Bi₂Al₂CaTe₇ in I4̄
functional: ML-r2SCANh
ε(0): 26.8

Ge₂Al₄Si₅S₁₈ in Cccm
functional: ML-r2SCAN+U and HSE06
ε(0): 8.4

V₂CaO₅ in Pmmn
functional: ML-PBEsol+U
ε(0): 9.5

ordered ZnTe₀.₅S₀.₅ in Pna2₁
functional: ML-r2SCANh
ε(0): 9.2

TiCs₃F₇ in P4/mbm
functional: ML-r2SCAN+U and HSE06
ε(0): 9.9

KF in Pbcm
functional: ML-r2SCAN and r2SCAN+rVV10
ε(0): 5.84

Li₃OCl in P6₃/mmc
functional: ML-r2SCANh
ε(0): 8.5

Hg₂S₉ in P1̄
functional: ML-r2SCAN and r2SCAN+rVV10
ε(0): 9.3